# Estimates from a network trained on simulations for materials that may not exist (not simulated directly)

formula & space group & functional & result \\
\hline
YPO3 & Pmm2 & ML-r²SCAN with spin–orbit coupling & linear spin-splitting coefficient of the conduction band 0.0618 eV Å \\
Sr2Cu2In15 & R-3m & ML-r²SCAN & figure of merit ρλ along the optimal transport axis 18.6 ×10⁻¹⁶ Ω m² \\
NaSrVF6 & P312 & ML-r²SCAN+U shifted to the HSE06 gap & predicted E_onset − Eg 2.676 eV \\
Ge6WAl5 & Cmmm & ML-r²SCAN & product of resistivity and electron mean free path along the least favourable axis 37.4 ×10⁻¹⁶ Ω m² \\